# Surrogate-model predictions for real and hypothetical materials

- Li10PbGe2O10 (C2/m): ML-r2SCAN meta-GGA vibrational free energy (1000 K) -183 meV/atom
- H4GaSi (P-1): ML-r2SCAN meta-GGA vibrational free energy (1000 K) -70 meV/atom
- LuLaO3 (P63cm): ML-r2SCAN meta-GGA vibrational free energy (1000 K) -281 meV/atom
- LiPO2 (Cm): ML-r2SCAN meta-GGA vibrational free energy (1000 K) -174 meV/atom
- PbHf3O8 (P21/m): ML-r2SCAN meta-GGA vibrational free energy (1000 K) -232 meV/atom
- Rb3BS3 (P21/c): ML-r2SCAN+rVV10 vibrational free energy (1000 K) -425 meV/atom
- Hf4As3 (P-1): ML-r2SCAN meta-GGA vibrational free energy (1000 K) -423 meV/atom
- Fr3Co2F9 (P-6m2): ML-r2SCAN+U vibrational free energy (1000 K) -378 meV/atom
- Cs2P5 (Cmcm): ML-r2SCAN+rVV10 vibrational free energy (1000 K) -409 meV/atom
- Sr2TiSn2O8 (C2/m): ML-r2SCAN meta-GGA vibrational free energy (1000 K) -231 meV/atom
- SrHfGeO5 (C2/c): ML-r2SCAN meta-GGA vibrational free energy (1000 K) -238 meV/atom
- Mg3Be4P4S (R-3m): ML-r2SCAN+rVV10 vibrational free energy (1000 K) -222 meV/atom
- PtCa2 (Fm-3m): ML-r2SCAN meta-GGA vibrational free energy (1000 K) -472 meV/atom
- Na2BeGeO4 (P21/c): ML-r2SCAN meta-GGA vibrational free energy (1000 K) -189 meV/atom
- YF3 (Pnma): ML-r2SCAN meta-GGA vibrational free energy (1000 K) -262 meV/atom
- NaScO2 (R-3m): ML-r2SCAN meta-GGA vibrational free energy (1000 K) -211 meV/atom
- BaLa3B5S4O25 (R-3m): ML-r2SCAN meta-GGA vibrational free energy (1000 K) -138 meV/atom
- Ag2GaBiS4 (I-4): ML-r2SCAN meta-GGA vibrational free energy (1000 K) -454 meV/atom
- Pd4SiP (Pmmm): ML-r2SCAN meta-GGA vibrational free energy (1000 K) -393 meV/atom
- Si2Te3 (P-31m): ML-r2SCAN+rVV10 vibrational free energy (1000 K) -434 meV/atom
- Na2WO4 (Imm2): ML-r2SCAN meta-GGA vibrational free energy (1000 K) -252 meV/atom
- AgFeF4 (Fddd): ML-r2SCAN meta-GGA vibrational free energy (1000 K) -337 meV/atom
- Mg2TiIn3S8 (C2/m): ML-r2SCAN meta-GGA vibrational free energy (1000 K) -342 meV/atom
- Ba3HfMg9Zr6O26 (P21): ML-r2SCAN meta-GGA vibrational free energy (1000 K) -216 meV/atom
- AgCaF3 (Pm-3m): ML-r2SCAN meta-GGA vibrational free energy (1000 K) -408 meV/atom
- NbGa (P-6m2): ML-r2SCAN meta-GGA vibrational free energy (1000 K) -365 meV/atom
- LaNi2In (Pmma): ML-r2SCAN meta-GGA vibrational free energy (1000 K) -462 meV/atom
- Ca4Mg2Ag3Pd3 (P-42m): ML-r2SCAN meta-GGA vibrational free energy (1000 K) -464 meV/atom
- SrTl2Ge2 (P-3m1): ML-r2SCAN meta-GGA vibrational free energy (1000 K) -559 meV/atom
- MnSb4SeS6 (P1): ML-r2SCAN+rVV10 vibrational free energy (1000 K) -427 meV/atom
- In2Sn2O7 (Fd-3m): ML-r2SCAN meta-GGA vibrational free energy (1000 K) -237 meV/atom
- SrFeF4 (I4/mcm): ML-r2SCAN+U vibrational free energy (1000 K) -332 meV/atom